Estimates, from a fitted model

Columns: ML-estimated lattice component of the thermal conductivity [W/(m K)]; ML-estimated bulk modulus [GPa]; ML-estimated formation energy [eV/at.]
NaAgAs2S4 0.74 22 -0.41
Cu0.01Sb0.02Bi1.98TeSe2 0.76 42 -0.26
FeNiSi6 9 140 -0.24
Nb0.86CoSb0.7P0.3 5.1 160 -0.49
Fe0.5Co0.5As2 12 140 -0.28
SrBe2Sb2 7.3 54 -0.46
PAgCd 1.1 79 -0.11
CuIn0.5Al0.5Te2 (space group I-42d) 4.3 48 -0.40
TiCu3S4 4.4 53 -0.79
Mg3Os 3.5 79 -0.02
CuSnI 1.7 28 -0.23
Nd2TeBr 2.9 50 -1.7
ZnFe2F 5.8 110 -0.9
rhombohedral Tb2TeI (space group R-3m, #166) 2.6 45 -1.4
VSbTe 3.3 71 -0.32
cubic ZrCo0.65Ir0.35Sb (space group F-43m, #216) 10 140 -0.9
Nd0.85Fe3.4Ru0.6Sb12 1.2 90 -0.22
Ge2.142Pb0.225Sb1.998Te0.0929Se4.5511 0.57 39 -0.30
CdNa4P2 1.5 26 -0.44
BiLi5BrO11 2.3 54 -1.2
TbMg1.7Zn0.3Sb2 2.1 48 -0.76
TbAlCu2 3.3 90 -0.41
Sn3SeS4 1.9 32 -0.50
ErNi0.96Sb0.97Ge0.03 3.8 100 -0.9